These calculated values have been blurred a little, so none is exact.

Turning to the point defect P_Si in hafnon (HfSiO4) (remark: some electrons of P_Si(-5) may be the host's own; P_Si(-5) may not be converged), the approximate r2SCAN metastable transition level above valence band (-4/-5) amounts to 5.77 eV.
System: crystalline NbScN2 in contact with a-Al2O3, interfacial oxygen 2 nm⁻² (remark: a learned potential made the glass); functional: approximate r2SCAN; unrelaxed work of separation: about 2.95 J/m².
With approximate HSE06 with spin–orbit coupling, the hole barrier from the first layer into the second for InAs/In0.125Ga0.875Sb on InAs(001) is -0.75 eV.
For the energy relative to the main interface site (in place of Si, in the second atomic layer of Si0.5Ge0.5) for Sn in place of Ge or Si at the interface of Si0.5Ge0.5 on Si(001) (1.69×10¹⁴ per cm²) (remark: the alloy is an ordered stand-in), the approximate r2SCAN value is about 0.0 eV.
The predicted activation energy of diffusion for migration of the Mo_Pt–v_Pt pair in Pt, using approximate r2SCAN, is about 3.42 eV.
When P for Si in plane 3 (site 1, with 4 Si as neighbours) at a contact of amorphous Ti0.33Si0.67 on Si, sample 4 is treated with approximate HSE06 with spin–orbit coupling, the shift of the electron barrier is -0.83 eV.
